Estimates from a network trained on simulations

Ag$_6$InSb (P4/mmm) by ML-r²SCAN => elastic shear modulus 21.2 GPa
Sc$_3$WMn$_8$(0001) surface (R3m) by ML-r²SCAN => surface energy 2.00 J/m²
a-SiO$_2$/(Sc,La)O$_x$/a-HfO$_2$ (Sc:La = 75:25 in the interlayer) by ML-r²SCAN (remark: a learned potential made the glass; this method failed a lab check; the HfO2 is largely crystalline) => Vth change -0.282 V
Ba$_9$Ta$_5$TeO$_{24}$ (P1) by ML-HSE06 => estimated energy gap 2.26 eV
Tl$_4$TiSnO$_6$ (Pmn2$_1$), for T = 300 K by ML-r²SCAN+U => isotopically pure lattice thermal conductivity 0.84 W/(m·K)
KNa$_5$(O$_2$)$_3$(100) surface (Amm2), from the bulk band edges by ML-HSE06 => ionization potential 3.61 eV
amorphous S$_{51}$Se$_{38}$Ge$_{11}$ by an ML model of a learned potential => mass density ρ$_m$ 2.97 g/cm^3
Mo$_3$Os/Cd$_2$SeTe (001) Schottky contact by ML-r²SCAN => interface energy 1.39 J/m²
Rb$_2$AgNbS$_4$ (Fddd), H$_{\mathrm{i}}$ center by ML-r²SCAN+rVV10 with HSE06 band edges (remark: further charges may be stable) => (0/+1) CTL above the VBM 1.76 eV
F-43m CdS(111)A on Pm-3m SrTiO3(110) by ML-r²SCAN+rVV10 (remark: this method failed a lab check) => W$_{sep}$ 0.76 J/m²
DyPtSb(100) surface (F$\bar{4}$3m), from the bulk band edges by ML-HSE06 (remark: 4f levels left out) => ionization potential 3.96 eV
SrTl2F6 (P-31m) by ML-HSE06 => estimated energy gap 3.65 eV
stack of two Cr$_3$Te$_4$ monolayers by ML-r²SCAN+rVV10 (remark: this method failed a lab check) => work of separation W$_{sep}$ 0.390 J/m²
amorphous Zn72Mg15Mo13 oxide by ML-r²SCAN (remark: a learned potential made the glass) => total dielectric constant (electronic + ionic) 14.1
Mg$_2$GaSbN$_4$ (Pmn2$_1$), H$_{\mathrm{i}}$ center by ML-r²SCAN with HSE06 band edges (remark: further charges may be stable) => (0/+1) CTL above the VBM 2.59 eV
1L PdSe$_2$/NbC (100) interface by ML-r²SCAN+rVV10 with HSE06 band edges (remark: this method failed a lab check) => n-type Schottky barrier height 0.72 eV